The following values are all machine-learning estimates of the named functional's results, rather than calculations or measurements. Some random noise has been added.

What does ML-estimated r2SCAN meta-GGA give for the interfacial work of separation of the Sn(100)/corundum-type Al2O3(0001) junction incorporating H at a dose of 7.7e14 cm^-2 (remark: not checked against measurements)? 0.05 J/m2.
The pair binding energy (> 0 is attractive) for neutral defects for barium on the yttrium site neighboring gold on the yttrium site (Ba_Y–Au_Y) in cubic O3Y2, according to ML-estimated HSE06 hybrid DFT, is -0.08 eV.
Property: binding energy (positive if they attract) (between neutral defects); system: the (P_Si + Ag_i) complex in zinc-blende Si0.5Ge0.5 (F-43m, ordered alloy); ML-estimated HSE06 hybrid DFT value: 0.2 eV.
The interfacial segregation energy that ML-estimated r2SCAN meta-GGA assigns to Te on a host lattice site in the interfacial region of Mo3Si/Si(110) (remark: an idealized interface) is -2.1 eV.
For Au(111) on VSi2(0001) with 5.6e14 Cl atoms per square centimetre where the two meet (remark: this method has passed no lab check, and failed one on pairs that react), the relaxed interfacial work of separation expected from ML-estimated r²SCAN+rVV10 is about 0.36 J/m2.
ML-estimated HSE06 hybrid DFT puts the interstitial-to-cluster binding energy for a single Hf interstitial trapped by a vacancy with two P on neighbouring lattice sites in diamond-cubic Ge (Fd-3m) (remark: all defects neutral) at 3.6 eV.
For the segregation energy per dopant atom for a single W interstitial at the SiGe(001) face beneath a layer of FeB4 (remark: an idealized interface), the ML-estimated r2SCAN meta-GGA value is -2.5 eV.
If ML-estimated HSE06 hybrid DFT is used for H on O's site next to Te on O's site in β-Ga2O3 (C2/m), the resulting pairing energy (energy cost of separating the pair) for neutral pair from neutral constituents is -0.5 eV.
For a system consisting of the interface between Cu(111) and TaN-ended ε-TaN-type TaN(11-21) containing 2.9 atoms of F per square nanometre (remark: not checked against measurements), the ML-estimated r2SCAN meta-GGA work of separation after relaxation is 1.1 J/m2.
Next is a single F interstitial at the interface between W and Si(001) (remark: an idealized interface), where ML-estimated r2SCAN meta-GGA puts the interface segregation energy at about -1.52 eV.
Using ML-estimated r2SCAN meta-GGA, we find that the relaxed work of separation (impurity left on the energetically preferred surface) for the Ag(001)/TaSi2(11-21) interface after the addition of S at a dose of 1.3e15 cm^-2 (remark: not checked against measurements) is 0.5 J/m2.
At the ML-estimated r2SCAN meta-GGA level, the relaxed separation work for the Cu(111)-on-Ni2Si(210) interface carrying Cl at a coverage of 0.55 ML (remark: not checked against measurements) is 0.62 J/m2.
The ML-estimated r2SCAN meta-GGA prediction for the bulk-to-interface segregation energy of Sn on the Si sublattice at the junction of PdSi and SiGe(110) (remark: an idealized interface) is -0.2 eV.
Modelling an interface holding a sheet density of 1.3e15 Zr atoms per cm² between Rh(111) and Li3PO4(110) (remark: this method failed a lab check: a work of adhesion's change between two substrates) with ML-estimated r²SCAN+rVV10, one finds that the relaxed adhesion energy (work per area to split the interface, minimized over which surface keeps the impurity) is 0.91 J/m2.
